{"compound": "gallium niobate", "space_group": "C2/m", "system": "Cl atom occupying an O lattice site", "method": "ML-r2SCAN with HSE06 band edges", "remark": "further charges may be stable", "(+/0) thermodynamic transition level above the valence band edge [eV]": 4.0}
{"compound": "Mo2Se3S", "space_group": "P3m1", "system": "interstitial H", "method": "ML-DD-RSH-CAM", "remark": "further charges may be stable", "(+/0) thermodynamic transition level above the valence band edge [eV]": 1.0}
{"compound": "ZnSn₂O₅ (zinc tin oxide)", "space_group": "Cmcm", "system": "Al atom occupying a Sn lattice site", "method": "ML-HSE06", "remark": "further charges may be stable", "(+/0) thermodynamic transition level above the valence band edge [eV]": 0.5}
{"compound": "TiSi3O8", "space_group": "Pca21", "system": "O vacancy", "method": "ML-HSE06", "remark": "further charges may be stable", "(+/0) thermodynamic transition level above the valence band edge [eV]": 3.5}
{"compound": "ordered Hg₀.₁₂₅Cd₀.₈₇₅S", "space_group": "F-43m", "system": "O atom occupying a Hg lattice site", "method": "ML-r2SCAN+rVV10 with HSE06 band edges", "remark": "further charges may be stable", "(+/0) thermodynamic transition level above the valence band edge [eV]": 0.6}
{"compound": "indium telluride chloride", "space_group": "P2₁3", "system": "In-on-Cl antisite", "method": "ML-DD-RSH-CAM", "remark": "further charges may be stable", "(+/0) thermodynamic transition level above the valence band edge [eV]": 1.9}
{"compound": "InAl3N4", "space_group": "Cm", "system": "O on N's site", "method": "ML-HSE06", "remark": "further charges may be stable", "(+/0) thermodynamic transition level above the valence band edge [eV]": 3.5}
{"compound": "Mg₄Nb₂O₉ (magnesium niobium oxide)", "space_group": "P-3c1", "system": "Pm atom occupying a Mg lattice site", "method": "ML-HSE06", "remark": "further charges may be stable; 4f levels left out", "(+/0) thermodynamic transition level above the valence band edge [eV]": 4.4}